Estimates, from a fitted model

ML-estimated incompressibility [gigapascals]
Sr4ZrRu3O12 is 170
TmGaTe3 is 31
SrCoZn is 40
EuDyO3 (C2/m, monoclinic) is 150
ScGaO3 is 200
Ta0.92V0.08GeAu is 170
CoTeC is 90
TmVO3 (Pnma) is 180
CeMo2 is 130
Ba7Ti3Sn4O21 is 160
HfSb (Fm-3m, cubic) is 100
Cs7NaPd3F20 is 21
BO2 is 16
TbGe12Ru4 is 130
YRu4In12 is 90
Sr2Ni12S7 is 110